Output of a DFT surrogate for real and hypothetical materials

ML-r²SCAN predicts that amorphous Zr50Fe50 (remark: a learned potential made the glass) has a formation energy of 0.1 eV/atom.

ML-r²SCAN+rVV10 gives amorphous Zn₃₈.₂Si₇.₈O₅₃.₉ (remark: a learned potential made the glass) a formation energy of -1.9 eV/atom.

ML-r²SCAN+rVV10 gives amorphous Hf81Al19 oxynitride with 64% N (remark: a learned potential made the glass) a formation energy of -2.3 eV/atom.

ML-r²SCAN+rVV10 predicts that amorphous GeSiS (atomic ratio Ge:Si:S = 23:17:60) (remark: a learned potential made the glass) has a formation energy of -0.4 eV/atom.

ML-r²SCAN+rVV10 gives amorphous Nb92Ta8 oxide (remark: a learned potential made the glass) a formation energy of -2.9 eV/atom.

ML-r²SCAN+rVV10 predicts that amorphous Al77Sb23 oxide (remark: a learned potential made the glass) has a formation energy of -2.7 eV/atom.

ML-r²SCAN+rVV10 gives amorphous Co51Si45Al4 oxide (remark: a learned potential made the glass) a formation energy of -2.5 eV/atom.

ML-r²SCAN+rVV10 predicts that amorphous Si₂₃Mg₁₁.₃B₃.₄O₆₂.₃ (remark: a learned potential made the glass) has a formation energy of -2.9 eV/atom.

ML-r²SCAN+rVV10 gives amorphous Mo83Nb9Ga8 oxide (remark: a learned potential made the glass) a formation energy of -2.3 eV/atom.

ML-r²SCAN gives NiCoP glass (atomic ratio Ni:Co:P = 45:21:34) (remark: a learned potential made the glass) a formation energy of -0.3 eV/atom.

ML-r²SCAN+rVV10 predicts that amorphous SiTeSe (atomic ratio Si:Te:Se = 50:35:15) (remark: a learned potential made the glass) has a formation energy of 0.0 eV/atom.

ML-r²SCAN+rVV10 gives amorphous S37Hf35Al28 oxide (remark: a learned potential made the glass) a formation energy of -2.9 eV/atom.

ML-r²SCAN+rVV10 gives amorphous Ti₁₅.₄Zr₉.₆Ta₇.₁O₆₇.₈ (remark: a learned potential made the glass) a formation energy of -3.3 eV/atom.

ML-r²SCAN gives CoAlTa glass (atomic ratio Co:Al:Ta = 67:18:15) (remark: a learned potential made the glass) a formation energy of -0.1 eV/atom.

ML-r²SCAN+rVV10 predicts that amorphous GeSbTeS (atomic ratio Ge:Sb:Te:S = 22:7:33:38) (remark: a learned potential made the glass) has a formation energy of -0.1 eV/atom.

ML-r²SCAN+rVV10 gives amorphous Bi₂₀.₄La₁₉.₆O₆₀ (remark: a learned potential made the glass) a formation energy of -2.5 eV/atom.

ML-r²SCAN+rVV10 gives amorphous GeB:H (59 at.% Ge, 16 at.% B and 25 at.% H, ρ = 1.950 g/cm³) (remark: a learned potential made the glass) a formation energy of 0.2 eV/atom.

ML-r²SCAN+rVV10 predicts that amorphous C:H (45 at.% C and 55 at.% H, ρ = 1.638 g/cm³) (remark: a learned potential made the glass) has a formation energy of 0.0 eV/atom.

ML-r²SCAN+rVV10 predicts that amorphous Al₂₇.₃La₁₀.₃Si₂O₆₀.₄ (remark: a learned potential made the glass) has a formation energy of -3.4 eV/atom.

ML-r²SCAN+rVV10 predicts that amorphous Si₁₆.₃Zr₁₄.₂Al₃.₄O₆₆.₁ (remark: a learned potential made the glass) has a formation energy of -3.2 eV/atom.

ML-r²SCAN+rVV10 predicts that amorphous CaTeSe (atomic ratio Ca:Te:Se = 8:66:26) (remark: a learned potential made the glass) has a formation energy of -0.1 eV/atom.

ML-r²SCAN+rVV10 predicts that amorphous Ta₂₁.₉Y₉.₄O₆₈.₈ (remark: a learned potential made the glass) has a formation energy of -3.3 eV/atom.

ML-r²SCAN+rVV10 gives amorphous Si–Y–Al–O–N (33.2 at.% Si, 4.1 at.% Y, 4.1 at.% Al, 18.2 at.% O and 40.4 at.% N) (remark: a learned potential made the glass) a formation energy of -1.7 eV/atom.

ML-r²SCAN+rVV10 gives amorphous Al85Si11K4 oxide (remark: a learned potential made the glass) a formation energy of -3.2 eV/atom.